| Crystal | Method | Remark | Result |
|---|---|---|---|
| interface of β-AlGaO3 with β-(AlxGa1−x)2O3 (x = 0.75) on a (001) β-Ga2O3 substrate | an ML model of a dielectric-dependent hybrid + spin-orbit coupling | this method failed a lab check | valence-band offset (β-AlGaO3 minus β-Al1.5Ga0.5O3) 0.17 eV |
| interface of NaSbO3 with SrZrxTi1−xO3 (x = 0.25) on a (001) LuInO3 substrate | an ML model of a dielectric-dependent hybrid + spin-orbit coupling | this method failed a lab check | valence-band offset (NaSbO3 minus SrZr0.25Ti0.75O3) -0.58 eV |
| β-Al1.5In0.5O3/β-Al0.5In0.5GaO3 on β-Al0.75In0.5Ga0.75O3(−201) | an ML model of a dielectric-dependent hybrid + spin-orbit coupling | this method failed a lab check | valence-band offset (β-Al1.5In0.5O3 minus β-Al0.5In0.5GaO3) -0.46 eV |
| interface of YScO3 with AgTaO3 on a (001) NaSbO3 substrate | an ML model of a dielectric-dependent hybrid + spin-orbit coupling | this method failed a lab check | valence-band offset (YScO3 minus AgTaO3) -0.74 eV |
| LaGaO3/LaScO3 on SrTiO3(001) | an ML model of a dielectric-dependent hybrid + spin-orbit coupling | this method failed a lab check | valence-band offset (LaGaO3 minus LaScO3) -0.14 eV |
| interface of KxNa1−xSbO3 (x = 0.5) with NaNbxSb1−xO3 (x = 0.75) on a (001) KTaO3 substrate | an ML model of a dielectric-dependent hybrid + spin-orbit coupling | this method failed a lab check | valence-band offset (K0.5Na0.5SbO3 minus NaNb0.75Sb0.25O3) -0.26 eV |
| interface of SrGeO3 with BaxPb1−xTiO3 (x = 0.5) on a (001) K0.5Ag0.5Ta0.5Nb0.5O3 substrate | an ML model of a dielectric-dependent hybrid + spin-orbit coupling | this method failed a lab check | valence-band offset (SrGeO3 minus Ba0.5Pb0.5TiO3) -0.76 eV |
| interface of BaxSr1−xTiO3 (x = 0.5) with CaZrS3 on a (001) KTaO3 substrate | an ML model of a dielectric-dependent hybrid + spin-orbit coupling | this method failed a lab check | valence-band offset (Ba0.5Sr0.5TiO3 minus CaZrS3) 0.53 eV |
| interface of BaTiO3 with Ba0.5Sr0.5Zr0.75Sn0.25O3 on a (001) La0.5Bi0.5In0.5Y0.5O3 substrate | an ML model of a dielectric-dependent hybrid + spin-orbit coupling | this method failed a lab check | valence-band offset (BaTiO3 minus Ba0.5Sr0.5Zr0.75Sn0.25O3) 0.89 eV |
| interface of KTaxSb1−xO3 (x = 0.75) with CaSnO3 on a (001) YInO3 substrate | an ML model of a dielectric-dependent hybrid + spin-orbit coupling | this method failed a lab check | valence-band offset (KTa0.75Sb0.25O3 minus CaSnO3) 0.34 eV |
| interface of β-(AlxGa1−x)2O3 (x = 0.25) with β-Al0.25In0.25Ga1.5O3 on a (001) β-Al0.5Ga1.5O3 substrate | an ML model of a dielectric-dependent hybrid + spin-orbit coupling | this method failed a lab check | valence-band offset (β-Al0.5Ga1.5O3 minus β-Al0.25In0.25Ga1.5O3) -0.02 eV |
| La0.5Bi0.5GaO3/LaAl0.5Ga0.5O3 on BaSn0.5Ge0.5O3(001) | an ML model of a dielectric-dependent hybrid + spin-orbit coupling | this method failed a lab check | valence-band offset (La0.5Bi0.5GaO3 minus LaAl0.5Ga0.5O3) 0.52 eV |
| interface of KxAg1−xNbO3 (x = 0.5) with PbHfxTi1−xO3 (x = 0.5) on a (001) KTaO3 substrate | an ML model of a dielectric-dependent hybrid + spin-orbit coupling | this method failed a lab check | valence-band offset (K0.5Ag0.5NbO3 minus PbHf0.5Ti0.5O3) -0.60 eV |
| interface of BiInO3 with AgTaxNb1−xO3 (x = 0.25) on a (001) PrScO3 substrate | an ML model of a dielectric-dependent hybrid + spin-orbit coupling | this method failed a lab check | valence-band offset (BiInO3 minus AgTa0.25Nb0.75O3) -0.03 eV |
| interface of β-ScGaO3 with β-Ga2O3 on a (010) β-Al0.25Ga1.75O3 substrate | an ML model of a dielectric-dependent hybrid + spin-orbit coupling | this method failed a lab check | valence-band offset (β-ScGaO3 minus β-Ga2O3) 0.13 eV |
| interface of Ba0.5Sr0.5Sn0.25Ti0.75O3 with BiGaO3 on a (001) AgNbO3 substrate | an ML model of a dielectric-dependent hybrid + spin-orbit coupling | this method failed a lab check | valence-band offset (Ba0.5Sr0.5Sn0.25Ti0.75O3 minus BiGaO3) -0.96 eV |